Machine-learning estimates, not calculations

Compound & Space group & System & Functional & Remark & Result \\
\hline
alpha-Al2O3 & - & single K atom replacing Al adjacent to a single Ca atom replacing Al & estimated HSE06 & shallow levels aren't counted & transition level below conduction band (+1/0) 7.35 eV \\
β-SiC & - & Ge atom occupying a C site paired with a K interstitial & surrogate HSE06 & - & energy gain upon Ge_C(0) + K_i(+1) → Ge_C–K_i(+1) 0.21 eV \\
α-quartz SiO2 & P3221 & nearest-neighbour pair of an interstitial Na atom and interstitial O & ML-HSE06 & shallow levels aren't counted & thermodynamic +1/0 level above the valence band 2.76 eV \\
monoclinic HfO2 & - & Al on Hf's site next to Re on Hf's site & surrogate HSE06 & - & charge-conserving binding energy for Al_Hf(-1) + Re_Hf(+3) → Al_Hf–Re_Hf(+2) 1.04 eV \\